Machine-learning estimates, not calculations

Pm-3m NdCd (110) on Pbcn CaNb2O6 (010) was studied in ML-estimated r2SCAN+rVV10 (remark: this method failed a lab check: work of separation), where its separation work equals 1.56 J m⁻². I4/mmm In (001) on Fm-3m Ni (111) was studied in ML-estimated r2SCAN+rVV10, where its separation work equals 2.52 J m⁻². Ga (010) on Sc2Si2O7 (110) (thortveitite type) was studied in ML-estimated r2SCAN+rVV10 (remark: this method failed a lab check: a work of adhesion's change between two substrates), where its ideal work of separation (W_sep) equals 0.55 J m⁻². Fm-3m AcH2 (111) on P6_3/mmc La (0001) was studied in ML-estimated r2SCAN+rVV10, where its separation work equals 1.45 J m⁻². F-43m SiGe(110) on Pm-3m Ca3SnO(110) was studied in ML-estimated r2SCAN+rVV10, where its separation work equals 1.59 J m⁻². Within ML-estimated r2SCAN+rVV10, P6_3mc MoN (10-10) on Pm-3m NbRh3 (100) is found to have a separation work of 4.95 J m⁻². Pnma Cs2S(101) on Pmc21 AlInN2(010) [wurtzite (10-10)] was studied in ML-estimated r2SCAN+rVV10, where its separation work equals 0.83 J m⁻². Within ML-estimated r2SCAN+rVV10, Pnma BiCuS2(001) on R-3m RbHoS2(10-14) is found to have a separation work of 0.52 J m⁻². Pm-3m PaIr3(100) on C2/c NdB3O6(10-1) was studied in ML-estimated r2SCAN+rVV10 (remark: this method failed a lab check: work of separation), where its separation work equals 1.48 J m⁻². Fm-3m SrO (100) on I4/mmm Ba2ZrS4 (001) was studied in ML-estimated r2SCAN+rVV10, where its separation work equals 0.67 J m⁻². Fm-3m Pt (100) on R-3c AlF3 (11-20) was studied in ML-estimated r2SCAN+rVV10 (remark: this method failed a lab check: work of separation), where its separation work equals 0.35 J m⁻². Fm-3m Cu (100) on F-43m BeSe (110) was studied in ML-estimated r2SCAN+rVV10 (remark: this method failed a lab check: work of separation), where its separation work equals 1.04 J m⁻².